Values estimated by a neural network for real and hypothetical materials (not calculations)

formula	symmetry	system	theory	result
(01-12)-oriented Ba₂Re₆O₁₁ surface	R-3c	from the bulk band edges	ML-r2SCAN	ionization potential 3.94 eV
In₄C₄PH₁₂ClF₁₂	Cm	migration of the C vacancy, ion charge: 1, path: the easiest	ML-HSE06 on a learned potential's paths	migration barrier 1.51 eV